Compound; Space group; Functional; Shear modulus [GPa]
AlIn3S6; R3; ML-r2SCAN; 32.4